Machine-learning estimates, not calculations

sinoite (Si2N2O), nearest-neighbor Ga_Si–S_O pair by ML-predicted HSE06 hybrid DFT (remark: shallow levels aren't counted) → (−1/0) defect level above the top of the valence band 1.98 eV
HfO2 (Pca21), W on Hf's site next to interstitial Ni by ML-predicted HSE06 hybrid DFT (remark: shallow levels aren't counted) → (−2/−1) defect level above the top of the valence band 4.93 eV
monoclinic Ga2O3, nearest-neighbor Be_Ga–Na_i pair by ML-estimated HSE06 hybrid DFT (remark: shallow levels aren't counted) → (0/+1) defect level above the top of the valence band 0.61 eV
alpha-Al2O3, nearest-neighbor Vac_Al–Vac_Al pair by ML-estimated HSE06 hybrid DFT (remark: shallow levels aren't counted) → (−6/−5) defect level above the top of the valence band 2.99 eV